Surrogate-model predictions

formula & functional & remark & work of separation [J/m²] \\
\hline
Fm-3m Rh(111) on P42/nmc ZrO2(101) & ML-predicted r2SCAN+rVV10 & this method failed a lab check: work of separation & 1.59 \\
film of manganese(II) fluoride (101) on TcP3(100) & ML-predicted r2SCAN+rVV10 & - & 0.7 \\
film of neodymium antimonide (100) on thallium bismuth telluride (10-14) & ML-predicted r2SCAN+rVV10 & this method failed a lab check: work of separation & 0.92 \\
film of platinum monogermanide (101) on thallium chloride (110) & ML-predicted r2SCAN+rVV10 & this method failed a lab check: work of separation & 0.76 \\
film of cobalt aluminide (100) on magnesium bromide (0001) & ML-predicted r2SCAN+rVV10 & this method failed a lab check: work of separation & 0.7 \\
P-3m1 Ta2C(0001) on I4/mmm Na2HgO2(001) & ML-predicted r2SCAN+rVV10 & this method failed a lab check: work of separation & 0.4 \\
film of Co2MnGa(110) on bismuth oxyselenide (103) & ML-predicted r2SCAN+rVV10 & this method failed a lab check: work of separation & 1.49 \\
film of Y3Ge4(001) on hafnium ditelluride (0001) & ML-predicted r2SCAN+rVV10 & - & 0.91 \\